Machine-learning estimates for real and hypothetical materials (not first-principles results).

[ML-r2SCAN] a-SiO2/a-HfO2 heterostructure with a ternary oxide interlayer of 50 cation% In and 50 cation% Sn (remark: a learned potential made the glass; this method failed a lab check; the HfO2 is largely crystalline): threshold shift = -0.083 V
[ML-r2SCAN] a-SiO2/a-HfO2 heterostructure with a ternary oxide interlayer of 75 cation% La and 25 cation% Al (remark: a learned potential made the glass; this method failed a lab check; the HfO2 is largely crystalline): threshold shift = -0.507 V
[ML-r2SCAN] amorphous SiO2/HfO2 with an oxide layer of 50% Hg and 50% Mg (remark: a learned potential made the glass; this method failed a lab check; the HfO2 is largely crystalline): threshold shift = -0.650 V
[ML-r2SCAN] a-SiO2/a-HfO2 heterostructure with a ternary oxide interlayer of 75 cation% Ca and 25 cation% Sn (remark: a learned potential made the glass; this method failed a lab check; the HfO2 is largely crystalline): threshold shift = -0.691 V
[ML-r2SCAN] a-SiO2/a-HfO2 heterostructure with a ternary oxide interlayer of 50 cation% Sn and 50 cation% Zr (remark: a learned potential made the glass; this method failed a lab check; the HfO2 is largely crystalline): threshold shift = -0.101 V
[ML-r2SCAN] a-SiO2/a-HfO2 heterostructure with a ternary oxide interlayer of 75 cation% Mg and 25 cation% Eu (remark: a learned potential made the glass; this method failed a lab check; the HfO2 is largely crystalline): threshold shift = -0.367 V
[ML-r2SCAN] a-SiO2/a-HfO2 interface with HoO_x interlayer (remark: a learned potential made the glass; this method failed a lab check; the HfO2 is largely crystalline): threshold shift = -0.340 V
[ML-r2SCAN] amorphous SiO2/HfO2 with an oxide layer of 50% Eu and 50% W (remark: a learned potential made the glass; this method failed a lab check; the HfO2 is largely crystalline): threshold shift = -0.291 V
[ML-r2SCAN] a-SiO2/a-HfO2 heterostructure with a ternary oxide interlayer of 75 cation% Lu and 25 cation% P (remark: a learned potential made the glass; this method failed a lab check; the HfO2 is largely crystalline): threshold shift = -0.247 V
[ML-r2SCAN] a-SiO2/a-HfO2 heterostructure with a ternary oxide interlayer of 75 cation% Ga and 25 cation% Tc (remark: a learned potential made the glass; this method failed a lab check; the HfO2 is largely crystalline): threshold shift = 0.019 V
[ML-r2SCAN] a-SiO2/a-HfO2 heterostructure with a ternary oxide interlayer of 75 cation% La and 25 cation% Pa (remark: a learned potential made the glass; this method failed a lab check; the HfO2 is largely crystalline): threshold shift = -0.466 V
[ML-r2SCAN] a-SiO2/a-HfO2 heterostructure with a ternary oxide interlayer of 75 cation% Zr and 25 cation% Ge (remark: a learned potential made the glass; this method failed a lab check; the HfO2 is largely crystalline): threshold shift = -0.095 V